A fitted model's guesses for real and hypothetical materials:

Crystal	Symmetry	System	Method	Remark	VBM depth below vacuum [eV]
tetragonal CsLiPrNbO<sub>5</sub>	P4/nmm	(100) surface, from the bulk band edges	ML-HSE06 hybrid DFT	4f levels left out	5.0
rhombohedral Ba<sub>4</sub>GeO<sub>6</sub>	R-3c	(11-20) surface, from the bulk band edges	ML-HSE06 hybrid DFT	-	3.9
monoclinic CaS<sub>2</sub>O<sub>5</sub>	P2<sub>1</sub>/c	(100) surface, from the bulk band edges	ML-HSE06 hybrid DFT	-	8.0
Sc2Ga2SiGeO10	Pnma	(100) surface, from the bulk band edges	ML-HSE06 hybrid DFT	-	8.5
Ba3VO4	P2/c	(121) surface, from the bulk band edges	ML-r²SCAN+U	-	1.9
orthorhombic strontium selenide (SrSe<sub>2</sub>)	Pnma	(201) surface, from the bulk band edges	ML-r2SCAN meta-GGA	-	4.4
orthorhombic radium calcium zinc phosphide (RaCaZnP<sub>2</sub>)	Cmc2<sub>1</sub>	(100) surface, from the bulk band edges	ML-r²SCAN+rVV10	-	3.5
orthorhombic Ag<sub>2</sub>GeSeS<sub>2</sub>	Cmc2<sub>1</sub>	(110) surface, from the bulk band edges	ML-HSE06 hybrid DFT	-	6.2
Cu2MgF6	I4/m	(310) surface, from the bulk band edges	ML-r²SCAN+U	-	8.2
rhombohedral K<sub>3</sub>PO<sub>3</sub>S	R3c	(12-32) surface, from the bulk band edges	ML-r2SCAN meta-GGA	-	4.1
hexagonal magnesium telluride	P6<sub>3</sub>mc	(11-20) surface, from the bulk band edges	ML-HSE06 hybrid DFT	-	6.4
NaErO2	C2/c	(010) surface, from the bulk band edges	ML-HSE06 hybrid DFT	4f levels left out	5.5